ML-DFT (r2SCAN) gives Al$_2$SbP (I$\bar{4}$2d) (at 300 K) a lattice thermal conductivity without isotope scattering of 34 W m⁻¹ K⁻¹.

ML-DFT (r2SCAN) gives TiSi$_{12}$C$_{12}$ (P3m1) (temperature: 300) an isotope-pure κ$_{ph}$ at room temperature, averaged over directions (BTE, r2SCAN) of 199 W m⁻¹ K⁻¹.

ML-r2SCAN+rVV10 predicts that Sr2ZrSe2S2 (I4/mmm) (at 300 K) has a lattice thermal conductivity without isotope scattering of 2.08 W m⁻¹ K⁻¹.

ML-r2SCAN+rVV10 gives PtGeO4 (C2/m) (at 300 K) a lattice thermal conductivity without isotope scattering of 62 W m⁻¹ K⁻¹.

ML-r2SCAN+rVV10 predicts that RbCuTe (Pmma) (at 300 K) has a lattice thermal conductivity without isotope scattering of 0.88 W m⁻¹ K⁻¹.

ML-r2SCAN+rVV10 gives Na$_8$Li$_8$CeRe$_7$Br$_6$Cl$_{42}$ (Cc) an isotope-pure κ$_{ph}$ at room temperature, averaged over directions (BTE, r2SCAN) of 0.44 W m⁻¹ K⁻¹.

ML-DFT (r2SCAN) predicts that Ba$_3$Zr$_2$S$_7$ (P2$_1$/m) (at 300 K) has a lattice thermal conductivity without isotope scattering of 1.02 W m⁻¹ K⁻¹.

ML-r2SCAN+rVV10 gives NaBaGaS$_3$ (Pnma) (at 300 K) a lattice thermal conductivity without isotope scattering of 1.30 W m⁻¹ K⁻¹.

ML-r2SCAN+rVV10 gives MgSnTe2 (P21/c) (temperature: 300) an isotope-pure κ$_{ph}$ at room temperature, averaged over directions (BTE, r2SCAN) of 1.04 W m⁻¹ K⁻¹.

ML-DFT (r2SCAN) predicts that Bi$_4$GeS$_7$ (C2/m) (at 300 K) has a lattice thermal conductivity without isotope scattering of 1.03 W m⁻¹ K⁻¹.

ML-r2SCAN+rVV10 gives BaSr$_3$Te$_4$ (Cmmm) (at 300 K) a lattice thermal conductivity without isotope scattering of 6.7 W m⁻¹ K⁻¹.

ML-DFT (r2SCAN) predicts that ZnCO3 (Pnma) (at 300 K) has a lattice thermal conductivity without isotope scattering of 3.5 W m⁻¹ K⁻¹.

ML-DFT (r2SCAN) predicts that La4Fe6O15 (C2/c) has an isotope-pure κ$_{ph}$ at room temperature, averaged over directions (BTE, r2SCAN) of 2.18 W m⁻¹ K⁻¹.

ML-r2SCAN+rVV10 gives BaY$_2$SnSe$_6$ (P$\bar{1}$) (at 300 K) a lattice thermal conductivity without isotope scattering of 1.01 W m⁻¹ K⁻¹.

ML-r2SCAN+rVV10 predicts that Al$_2$BiSb (P3m1) has an isotope-pure κ$_{ph}$ at room temperature, averaged over directions (BTE, r2SCAN) of 21.3 W m⁻¹ K⁻¹.

ML-DFT (r2SCAN) gives LiCaFeN$_2$ (P2$_1$/c) an isotope-pure κ$_{ph}$ at room temperature, averaged over directions (BTE, r2SCAN) of 8.9 W m⁻¹ K⁻¹.

ML-DFT (r2SCAN) gives MgAg$_2$SnGe$_3$S$_{10}$ (P$\bar{1}$) an isotope-pure κ$_{ph}$ at room temperature, averaged over directions (BTE, r2SCAN) of 0.98 W m⁻¹ K⁻¹.

ML-DFT (r2SCAN) predicts that BiSc$_3$O$_6$ (P2$_1$/c) (at 300 K) has a lattice thermal conductivity without isotope scattering of 2.26 W m⁻¹ K⁻¹.

ML-r2SCAN+rVV10 gives Hg2GeO4 (Fddd) (at 300 K) a lattice thermal conductivity without isotope scattering of 3.06 W m⁻¹ K⁻¹.

ML-DFT (r2SCAN) gives LuSbO4 (C2/m) (at 300 K) a lattice thermal conductivity without isotope scattering of 10.6 W m⁻¹ K⁻¹.

ML-r2SCAN+U+rVV10 gives Pd$_3$SCl$_7$ (P3) (at 300 K) a lattice thermal conductivity without isotope scattering of 1.26 W m⁻¹ K⁻¹.

ML-r2SCAN+U gives FrCsMnPdF$_6$ (Cmme) (at 300 K) a lattice thermal conductivity without isotope scattering of 0.86 W m⁻¹ K⁻¹.

ML-DFT (r2SCAN) predicts that RaTeO$_4$ (Pbcn) has an isotope-pure κ$_{ph}$ at room temperature, averaged over directions (BTE, r2SCAN) of 1.99 W m⁻¹ K⁻¹.

ML-DFT (r2SCAN) predicts that CsYO2 (R-3m) has an isotope-pure κ$_{ph}$ at room temperature, averaged over directions (BTE, r2SCAN) of 6.3 W m⁻¹ K⁻¹.

ML-DFT (r2SCAN) gives B-type Ho$_2$O$_3$ (at 300 K) a lattice thermal conductivity without isotope scattering of 4.2 W m⁻¹ K⁻¹.

ML-r2SCAN+rVV10 gives BiAsSe3S (Cm) (temperature: 300) an isotope-pure κ$_{ph}$ at room temperature, averaged over directions (BTE, r2SCAN) of 0.93 W m⁻¹ K⁻¹.

ML-DFT (r2SCAN) gives GeSbAsO6 (P3) an isotope-pure κ$_{ph}$ at room temperature, averaged over directions (BTE, r2SCAN) of 9.0 W m⁻¹ K⁻¹.

ML-r2SCAN+rVV10 predicts that GeTe$_2$O$_6$ (P$\bar{4}$3m) has an isotope-pure κ$_{ph}$ at room temperature, averaged over directions (BTE, r2SCAN) of 4.8 W m⁻¹ K⁻¹.

ML-r2SCAN+rVV10 predicts that K$_3$Li$_3$Be$_3$Cd$_2$Pb$_3$Se$_{11}$ (C2/m) (at 300 K) has a lattice thermal conductivity without isotope scattering of 0.64 W m⁻¹ K⁻¹.

ML-DFT (r2SCAN) gives Sr$_3$Cd$_2$P$_4$ (P4) (at 300 K) a lattice thermal conductivity without isotope scattering of 2.08 W m⁻¹ K⁻¹.

ML-DFT (r2SCAN) predicts that Li$_2$Mg$_3$Al$_2$CdSe$_8$ (P$\bar{4}$3m) has an isotope-pure κ$_{ph}$ at room temperature, averaged over directions (BTE, r2SCAN) of 7.0 W m⁻¹ K⁻¹.

ML-DFT (r2SCAN) predicts that Hf3Cd2TeS7 (R-3) (at 300 K) has a lattice thermal conductivity without isotope scattering of 2.71 W m⁻¹ K⁻¹.